Calculated results with some random noise added

crystal & case & functional & remark & result \\
\hline
GeO2 & interstitially diffusing Ta, q = +3, rutile & approximate r2SCAN & - & migration barrier (along [0 0 1]) 3.02 eV \\
Y3Al5O12 & Ru(i) in the +4 charge state, garnet, unpaired electrons: 2 & approximate r2SCAN & In r2SCAN a form with the displaced host atom further from the guest, or the host further rearranged, lies up to 0.2 eV below the lowest compact form & migration enthalpy (in all three dimensions) 2.01 eV \\
ZnTe & mobile interstitial Ge with charge 0, zinc-blende & approximate r2SCAN & The lowest form's or the saddle's largest moves, in the smaller cell and then in HSE06, add up to over 0.8 Å, so HSE06's value is less sure & migration barrier (in all three dimensions) 0.69 eV \\
BN & Co on interstitial sites with charge +1, hexagonal, unpaired electrons: 2 & approximate r2SCAN & - & kinetic barrier to long-range diffusion (within the (0 0 1) plane) 0.29 eV \\